Estimated by a model fitted to DFT

Within surrogate HSE06 hybrid DFT, a complex of Mn at the Zr position and a vanadium interstitial in monoclinic zirconium dioxide [P21/c] is found to have a binding energy E_b (positive if bound) for E_F at midgap of 1.69 eV.
Within ML-predicted HSE06, B on Ga's site next to Te on N's site in wurtzite GaN is found to have a E_B (neutral) of 1.21 eV.
Ag on Hf's site next to Na on Hf's site in monoclinic HfO2 [P21/c] was studied in ML-estimated HSE06, where its E_B (neutral) equals 1.07 eV.
Within surrogate HSE06, Mo on Al's site next to interstitial Be in wurtzite AlN is found to have a binding energy of the +3 complex of -0.9 eV.
A complex of lanthanum on the silicon site and an extra, interstitial chromium atom in Si-I was studied in ML-HSE06, where its binding energy of the neutral pair equals 1.35 eV.
Within ML-estimated HSE06, F at a N site paired with Li in place of one B atom in cubic BN is found to have an association energy for F_N(+1) + Li_B(-2) → F_N–Li_B(-1) of 3.45 eV.
The Al_C-Al_Si pair in 3C-SiC [F-43m] was studied in surrogate HSE06, where its pair binding energy at total charge +1 equals 1.62 eV.
Substitutional Y on the Ge sublattice next to a Fe atom at an interstitial site in quartz-type GeO2 was studied in estimated HSE06, where its binding energy of the pair in charge state -1 equals 0.51 eV.
A complex of B substituting for Mg and Zr in place of one Mg atom in MgO [Fm-3m] was studied in surrogate HSE06, where its stabilization energy of the pair in B_Mg(-2) + Zr_Mg(0) → B_Mg–Zr_Mg(-2) equals 1.92 eV.
The Ga_O-Sr_La complex in rhombohedral LaAlO3 was studied in surrogate HSE06, where its energy gain upon Ga_O(+3) + Sr_La(-1) → Ga_O–Sr_La(+2) equals 0.71 eV.
Within surrogate HSE06, the nearest-neighbour configuration of N occupying one C site and an interstitial Cr atom in diamond is found to have an equilibrium binding energy at mid-gap of 2.3 eV.
Within ML-HSE06, the Cu_Ga substitutional defect as a nearest neighbour of the Mo-on-Ga substitution in β-Ga2O3 is found to have a complex binding energy for total charge +2 of 0.95 eV.